TiPt6Hf5 (#71) was studied in ML-r2SCAN, where its cohesive energy per atom with spin-orbit coupling (SOC) equals 6.58 eV/atom.

Within ML-r2SCAN, LaCrIr2 (#62) is found to have a cohesive energy per atom with spin-orbit coupling (SOC) of 5.58 eV/atom.

Within ML-r2SCAN+rVV10, Cu2MgAlTe4 (#121) is found to have a cohesive energy per atom with spin-orbit coupling (SOC) of 3.25 eV/atom.

Y2NiSn4 (#38) was studied in ML-r2SCAN, where its cohesive energy per atom with spin-orbit coupling (SOC) equals 4.15 eV/atom.

Within ML-r2SCAN, SrIrGa3 (Pnma) is found to have a cohesive energy per atom with spin-orbit coupling (SOC) of 3.87 eV/atom.

CrIr8Zn2 (#12) was studied in ML-r2SCAN, where its cohesive energy per atom with spin-orbit coupling (SOC) equals 5.35 eV/atom.

Within ML-r2SCAN, Hf3NiPtAuAl3 (#166) is found to have a cohesive energy per atom with spin-orbit coupling (SOC) of 5.46 eV/atom.

Within ML-r2SCAN+rVV10, CsV2S3 (#63) is found to have a cohesive energy per atom with spin-orbit coupling (SOC) of 4.62 eV/atom.

ScNb4Fe5 (#123) was studied in ML-r2SCAN, where its cohesive energy per atom with spin-orbit coupling (SOC) equals 5.25 eV/atom.

Ni3Rh3Ga (#148) was studied in ML-r2SCAN, where its cohesive energy per atom with spin-orbit coupling (SOC) equals 4.76 eV/atom.

Rb2CrWN4 (#1) was studied in ML-r2SCAN, where its cohesive energy per atom with spin-orbit coupling (SOC) equals 4.59 eV/atom.

Within ML-r2SCAN, Rh7InBi2Sb2 (#12) is found to have a cohesive energy per atom with spin-orbit coupling (SOC) of 4.15 eV/atom.

BaPrHf2Sb (#216) was studied in ML-r2SCAN, where its cohesive energy per atom with spin-orbit coupling (SOC) equals 4.38 eV/atom.

Within ML-r2SCAN+rVV10, Sr2SnTe5 (#8) is found to have a cohesive energy per atom with spin-orbit coupling (SOC) of 3.30 eV/atom.

NdCoGe2 (#63) was studied in ML-r2SCAN, where its cohesive energy per atom with spin-orbit coupling (SOC) equals 4.68 eV/atom.

Pd2Ni2Sn (#127) was studied in ML-r2SCAN, where its cohesive energy per atom with spin-orbit coupling (SOC) equals 4.29 eV/atom.

Within ML-r2SCAN, HfCoNiGa (#216) is found to have a cohesive energy per atom with spin-orbit coupling (SOC) of 5.02 eV/atom.

Within ML-r2SCAN, DyCoIn5 (#123) is found to have a cohesive energy per atom with spin-orbit coupling (SOC) of 3.15 eV/atom.

BaAu2SnTe4 (Pmn21) was studied in ML-r2SCAN, where its cohesive energy per atom with spin-orbit coupling (SOC) equals 3.14 eV/atom.

BaSeS3 (#33) was studied in ML-r2SCAN+rVV10, where its cohesive energy per atom with spin-orbit coupling (SOC) equals 3.87 eV/atom.

Y2Cu3Au (#69) was studied in ML-r2SCAN, where its cohesive energy per atom with spin-orbit coupling (SOC) equals 4.31 eV/atom.

Within ML-r2SCAN, Co2PtZr4 (C2/m) is found to have a cohesive energy per atom with spin-orbit coupling (SOC) of 5.73 eV/atom.

La8CAu3Te4 (#166) was studied in ML-r2SCAN, where its cohesive energy per atom with spin-orbit coupling (SOC) equals 4.89 eV/atom.

NbPd9Ga2 (#123) was studied in ML-r2SCAN, where its cohesive energy per atom with spin-orbit coupling (SOC) equals 4.59 eV/atom.